Properties predicted by machine learning for real and hypothetical materials (not first-principles results):

Calculations on a-(SiO2)0.63(TiO2)0.25(BaO)0.12 with ML-r2SCAN+rVV10 (remark: a learned potential made the glass) yield a formation energy of -3.11 eV/atom.